Surrogate-model predictions

- tetragonal BaTiO3(110)/Bi2GeO5(110) junction: ML-estimated r²SCAN+rVV10 work of separation 1.3 J/m²
- Cu(100)/FeNi3(110) junction: ML-estimated r²SCAN+rVV10 work of separation 4 J/m²
- Tm(0001)/BaSiF6(11-20) junction: ML-estimated r²SCAN+rVV10 (remark: this method failed a lab check: work of separation) work of separation 1.2 J/m²
- P42/nmc ZrO2(101) on P-3m1 HfSe2(0001): ML-estimated r²SCAN+rVV10 work of separation 0.5 J/m²
- LiPb(01-12)/Ta3Al2C(110) junction: ML-estimated r²SCAN+rVV10 work of separation 2 J/m²
- YZn(100)/TaC(100) junction: ML-estimated r²SCAN+rVV10 work of separation 2.7 J/m²
- ZrSiSe(001)/CuAlS2(110) junction: ML-estimated r²SCAN+rVV10 (remark: this method failed a lab check: work of separation) work of separation 0.4 J/m²
- Co2Al9(101)/rhombohedral MoS2(0001) junction: ML-estimated r²SCAN+rVV10 (remark: this method failed a lab check: work of separation) work of separation 1.2 J/m²